Machine-learning estimates, not calculations

| formula | functional | remark | result |
|---|---|---|---|
| Im-3m Mo(110) on I4/mcm Co2B(211) | surrogate r²SCAN+rVV10 | - | ideal work of separation (W_sep) 5.11 J m-2 |
| P6_3/mmc Pt2Si3(0001) deposited on Cmcm TiSi2(021) | surrogate r²SCAN+rVV10 | - | ideal work of separation (W_sep) 2.59 J m-2 |
| P6_3/mmc MoSe2(0001) deposited on P4/nmm ThOS(001) | surrogate r²SCAN+rVV10 | - | ideal work of separation (W_sep) 0.29 J m-2 |
| P6_3/mmc Ho(0001) deposited on Pnma Ru4Si3(001) | surrogate r²SCAN+rVV10 | - | ideal work of separation (W_sep) 4 J m-2 |
| Pm-3m MgAg(100) deposited on Fm-3m Cu(110) | surrogate r²SCAN+rVV10 | - | ideal work of separation (W_sep) 2.35 J m-2 |
| Im-3m Ir3Ge7(100) deposited on Cmcm InBr(010) | surrogate r²SCAN+rVV10 | this method failed a lab check: work of separation | ideal work of separation (W_sep) 0.77 J m-2 |
| C(110) (diamond structure)/Ir(111) interface | surrogate r²SCAN+rVV10 | this method failed its lab check | separation work 4.67 J m-2 |
| Im-3m Li(110) deposited on Pm-3m ScPt3(111) | surrogate r²SCAN+rVV10 | - | ideal work of separation (W_sep) 2.68 J m-2 |
| Fd-3m LaRu2(111) deposited on Fm-3m K2O(111) | surrogate r²SCAN+rVV10 | this method failed a lab check: work of separation | ideal work of separation (W_sep) 1.11 J m-2 |
| P6_3/mmc Tl(0001) deposited on P6_3mc PbI2(0001) | surrogate r²SCAN+rVV10 | this method failed a lab check: work of separation | ideal work of separation (W_sep) 0.29 J m-2 |
| Cmcm CaTi2O4(021) deposited on Pnma IrGe(001) | surrogate r²SCAN+rVV10 | - | ideal work of separation (W_sep) 3.01 J m-2 |
| MgWO4(−111) (wolframite structure)/Bi(0001) interface | surrogate r²SCAN+rVV10 | this method failed a lab check: a work of adhesion's change between two substrates | separation work 0.33 J m-2 |
| Pm-3m FeNi3(111) deposited on P-6m2 NbN(10-10) | surrogate r²SCAN+rVV10 | - | ideal work of separation (W_sep) 3.01 J m-2 |
| Pm-3n Mo3Ga(100) deposited on Fm-3m Ag(111) | surrogate r²SCAN+rVV10 | - | ideal work of separation (W_sep) 2.79 J m-2 |
| P6_3/mmc Pt2Si3(0001) deposited on P-3c1 Mg4Ta2O9(0001) | surrogate r²SCAN+rVV10 | this method failed a lab check: work of separation | ideal work of separation (W_sep) 1 J m-2 |
| Fm-3m Cs2ZrCl6(110) deposited on F-43m LuNiSb(110) | surrogate r²SCAN+rVV10 | - | ideal work of separation (W_sep) 0.82 J m-2 |